crystal, functional, remark, work of separation (WoS) [J/m²]
Os (0001) in contact with KMgF₃ (110) (cubic perovskite structure), ML-r2SCAN+rVV10, this method failed a lab check, 0.62
TiN (001) in contact with La₂SiO₅ (100) (X1 oxyorthosilicate structure), ML-r2SCAN+rVV10, this method failed a lab check, 1.11
Pt (001) in contact with N-ended Ti₃AlN (001) (antiperovskite structure), ML-r2SCAN+rVV10, this method failed a lab check, 4.80
AgMg (110) in contact with WO₂ (100) (tugarinovite structure), ML-r2SCAN+rVV10, this method failed a lab check, 1.67
Na(110) on WB(110) (α-MoB structure), ML-r2SCAN+rVV10, this method failed a lab check, 1.43
Sn (100) in contact with PtCoO₂ (011̄2) (delafossite structure), ML-r2SCAN+rVV10, this method failed a lab check, 1.55
Ba(110) on MgB-ended MgB2(10−14) (aluminium diboride structure), ML-r2SCAN+rVV10, this method failed a lab check, 1.50
Pt₃Sn (111) in contact with Ca-ended CaTiO₃ (010) (orthorhombic perovskite structure), ML-r2SCAN+rVV10, this method failed a lab check, 1.08
Ba (110) in contact with WO₃ (010) (monoclinic tungsten trioxide structure), ML-r2SCAN+rVV10, this method failed a lab check, 2.82
Cu (001) in contact with TiSi₂ (010) (C54 structure), ML-r2SCAN+rVV10, this method failed a lab check, 3.13
Ca (001) in contact with YAlO₃ (100) (orthorhombic perovskite structure), ML-r2SCAN+rVV10, this method failed a lab check, 1.23
Be (0001) in contact with VN (001) (rock salt structure), ML-r2SCAN+rVV10, this method failed a lab check, 1.66